Formula, Functional, φBn [eV]
Cu(111) on SiO2(100) (rutile type), ML-r²SCAN+rVV10 with HSE06 band edges, 2.47
In(101) on KTaO3(110) (cubic perovskite structure), ML-r²SCAN+rVV10 with HSE06 band edges, -0.57
Ce(111) on orthorhombic perovskite-structured YAlO3(100), ML-r²SCAN+rVV10 with HSE06 band edges, 2.39
CuZn(110) on TiO2(101) (rutile type), ML-r²SCAN+rVV10 with HSE06 band edges, 0.41
Cr(110) on MgTiO3(10−14) (ilmenite structure), ML-r²SCAN+rVV10 with HSE06 band edges, 0.83
TiN(001) on orthorhombic perovskite-structured LaInO3(010), ML-r²SCAN+rVV10 with HSE06 band edges, 1.00
Co(0001) on fluorite-structured CaF2(111), ML-r²SCAN+rVV10 with HSE06 band edges, 3.79
CuZn(110) on TiO2(101) (anatase type), ML-r²SCAN+rVV10 with HSE06 band edges, 0.16